These calculated values have been blurred a little, so none is exact

1. BN [F-43m], extra, interstitial hydrogen atom: approximate HSE06 +1/0 ionization level above the VBM 4.43 eV
2. α-quartz SiO2, vacancy of O next to a vacancy of Si: approximate HSE06 (remark: v_O–v_Si(-2) may not be converged) thermodynamic -1/-2 level above the valence band 4.15 eV
3. monoclinic HfO2, one Si atom in place of a host Hf atom directly beside the O interstitial: approximate HSE06 depth of the 0/-2 level below the CBM 3 eV
4. rhombohedral LaAlO3 [R-3c], Hf_Al-V_Al pair: approximate HSE06 binding energy (positive if they attract) (between neutral defects) 4.22 eV
5. sapphire (Al2O3), nearest-neighbor pair of an oxygen vacancy and calcium on the aluminum site: approximate HSE06 binding energy (positive if they attract) (between neutral defects) 4.97 eV
6. monoclinic ZrO2, Si on Zr's site next to Si on Zr's site: approximate HSE06 pair binding energy at total charge 0 0.57 eV
7. hafnon, HfSiO4, H at an interstitial site as a nearest neighbour of Ti substituting for Hf: approximate HSE06 binding energy, neutral complex from neutral partners 3.04 eV
8. Hf0.5Zr0.5O2 in hafnia's polar orthorhombic form, with Hf and Zr in alternate (001) planes, substitutional F on the O site as a nearest neighbour of the Hf vacancy: approximate HSE06 (remark: F_O–v_Hf(+1) can rearrange into a lower defect; the host may rearrange around F_O–v_Hf(+1); the host may rearrange around F_O–v_Hf(0); F_O–v_Hf can rearrange into a lower defect) ε(+1/0) referenced to the valence band edge 0.7 eV
9. InGaZnO4 [P2/m], complex of substitutional Sn on the In site and W substituting for In at nearest-neighbour separation, an ordered alloy: approximate HSE06 (remark: Sn_In–W_In(+4) may not be converged) transition level above valence band (+4/+3) 1.83 eV
10. 4H-carborundum [P63mc], vanadium on the Si site neighboring interstitial C: approximate HSE06 charge-state transition level (2+/1+) referenced to the VBM 0.48 eV
11. zinc-blende ZnS, vacancy of S next to a vacancy of Zn: approximate HSE06 binding energy (positive if they attract) (v_S(0) + v_Zn(-2) → v_S–v_Zn(-2)) 0.92 eV
12. diamond (C), one Be atom in place of a host C atom paired with one Be atom in place of a host C atom at nearest-neighbour distance: approximate HSE06 binding energy evaluated at the valence band's top 2.89 eV